Estimates, from a fitted model

ML-estimated volume per atom V₀ [Å³]
BaKFe2F9 is 14.55
Ba2F5FeGeO3 is 14.82
GaTa3C2 is 13.07
CoBa2Ge2Br2O6 is 19.01
CaAl is 26.8
ScNa3P3NO9 is 12.53
AgSmEuH2O2 is 14.15
WNa2Rb2O5 is 16.93
AgSmLi is 23.4
Ag2NaPS4 is 21.5
Li2Te2W4O17 is 12.82
Sr2Dy is 46.4
KGaP2Cl4 is 27.9
Nb2SrSeO8 is 14.47
LiGa0.25Al0.75S2 is 19.72
ZnMgSm is 23.7
tetragonal Sr2SiBr2O3 [I4] is 20.0
C16CuN2O6 is 14.46
Y2K2Sb2O9 is 14.69
ordered K0.5Li0.5Br is 28.9
Fe3DyF12 is 13.69
cubic RbCl0.22I0.78 [Fm-3m] is 46.2
BiAlSeF4 is 16.42
Zn5Si3 is 17.01
orthorhombic BeAl1.99Cr0.01O4 [Pnma] is 8.11
Sr3Cu2As15 is 23.7
monoclinic NaC6O3NH6S0.8Te0.2 [P21/c] is 11.00
N4O3F4 is 13.82
monoclinic AgCuZr2F11 [C2/m] is 14.62
Na3Ge4CrCl is 22.6
Yb2SrSe4 is 26.5
Ga3Se3I is 27.8